Machine-learning estimates, not calculations

α-Ti$_3$SiC$_2$(0001) on monoclinic NbAs$_2$(001) by ML-predicted r²SCAN+rVV10 → work of separation (WoS) 4 J/m2
CsCl-type HoHg(110) on tetragonal HfO$_2$(001) by ML-predicted r²SCAN+rVV10 (remark: this method failed a lab check: work of separation) → work of separation (WoS) 1.9 J/m2
cubic KTaO$_3$(110) on orthorhombic LaScO$_3$(001) by ML-predicted r²SCAN+rVV10 → work of separation (WoS) 2.9 J/m2
Pm-3m TbZn(111) on F-43m BN(110) by ML-predicted r²SCAN+rVV10 (remark: this method failed a lab check: work of separation) → work of separation (WoS) 1.8 J/m2
ZrSi2-type HfGe$_2$(021) on cubic YPd$_3$(110) by ML-predicted r²SCAN+rVV10 → work of separation (WoS) 3.3 J/m2
orthorhombic PtO$_2$(010) on c-BN(110) by ML-predicted r²SCAN+rVV10 → work of separation (WoS) 2.2 J/m2
hexagonal Zr$_5$Ge$_3$(0001) on hexagonal Zr$_5$Si$_3$(0001) by ML-predicted r²SCAN+rVV10 → work of separation (WoS) 4.2 J/m2
α-SrUO$_4$(01-12) on orthorhombic La$_4$O$_4$Se$_3$(100) by ML-predicted r²SCAN+rVV10 → work of separation (WoS) 0.7 J/m2
L10 NbIr(110) on rhombohedral Ba$_3$Nb$_2$O$_8$(01-12) by ML-predicted r²SCAN+rVV10 (remark: this method failed a lab check: work of separation) → work of separation (WoS) 1.6 J/m2
bcc Cr(100) on C15 YPt$_2$(111) by ML-predicted r²SCAN+rVV10 → work of separation (WoS) 3.5 J/m2
hexagonal Ta$_2$AlC(0001) on cubic AlAs(111)B by ML-predicted r²SCAN+rVV10 (remark: this method failed a lab check: work of separation) → work of separation (WoS) 3.5 J/m2
Os(0001) on a Si-terminated W5Si3-structured Mo$_5$Si$_3$(110) substrate by ML-predicted r²SCAN+rVV10 (remark: this method has passed no lab check, and failed one on pairs that react) → interfacial cleavage energy 4.5 J/m2